However they are worded, all statements below give machine-learned estimates of the named method's results, not calculations or measurements. Some random noise has been added.

For reference, the ML-hybrid DFT (HSE06) binding energy (positive if they attract) (between neutral defects) for the manganese–beryllium complex (Mn_i–Be_Ge) in diamond-cubic Ge is 1.83 eV.
ML-r2SCAN+rVV10 film-substrate work of separation (including relaxation, with the impurity remaining on the surface where it is more stable) for Cr(110) on N-terminated Ti3AlN(001) with H at an areal density of 7.9 nm^-2 trapped beneath the film (remark: this method has passed no lab check, and failed one on pairs that react): 2.5 J/m2.
The predicted sequential binding energy (energy with which the preformed neutral cluster holds one further neutral interstitial) for Ru at an interstitial site added to a cluster of four Zn substituted next to a vacancy in diamond-cubic germanium (Fd-3m), using ML-hybrid DFT (HSE06), is 2.4 eV.
ML-hybrid DFT (HSE06) complex binding energy for neutral defects (positive = bound) for the complex formed by iron at an interstitial site and the silicon vacancy in hafnium(IV) silicate (I41/amd): about 10.52 eV.
For the segregation energy (dopant energy at the best interface site minus that inside the semiconductor) of one N atom in an interstitial position at the interface that Ge(100) forms with Bi (remark: an idealized interface), ML-DFT (r2SCAN) yields -1.38 eV.
Within the ML-hybrid DFT (HSE06) approximation, the interstitial trapping energy (energy before capture minus energy after, neutral charge states throughout) for the complex formed when an extra Pd atom between lattice sites joins a vacancy whose nearest neighbours include four As in diamond-cubic germanium (Fd-3m) takes the value 2.2 eV.
The table lists the ML-hybrid DFT (HSE06) pairing energy (neutral defects, energy cost of separating the pair) for a complex of Mg incorporated on the Hf sublattice and Co incorporated on the Hf sublattice in o-hafnium oxide (Pca21) as about 0.39 eV.
Note on the Au–P complex (Au_Al–P_N) in wurtzite aluminum nitride (P63mc): pair binding energy for neutral defects (positive means attraction) with ML-hybrid DFT (HSE06) is 2.14 eV.
We report the ML-hybrid DFT (HSE06) complex binding energy for neutral defects (positive if bound) for interstitial Cr next to interstitial Hf in wurtzite BeO (P63mc) as about 1.1 eV.
Question: For Pt3Sn(111) on O-terminated PdCoO2(0001) with 4.5 F atoms per square nanometre where the two meet (remark: this method has passed no lab check, and failed one on pairs that react), what is the work of adhesion (energy per area to part the interface into relaxed surfaces, leaving the impurity where the energy is lower) in ML-r2SCAN+rVV10? Answer: 1.2 J/m2.
We report the ML-DFT (r2SCAN) relaxed work of separation for a layer of Ag(001) on a substrate of Nb2O5(111) with S at 5.0 atoms per nm² sandwiched between them (remark: not checked against measurements) as 0.13 J/m2.
Next is a defect pair of cadmium replacing silicon and a chromium interstitial in zinc-blende GeSi (F4̄3m, cubic, ordered alloy phase), where ML-hybrid DFT (HSE06) puts the binding energy (positive if they attract) (between neutral defects) at 1.50 eV.
For the E_bind (> 0 is attractive) for neutral defects of interstitial sodium paired with a cadmium substitutional on cerium (Naᵢ–Cd_Ce) in fluorite CeO₂, ML-hybrid DFT (HSE06) yields 3.3 eV.
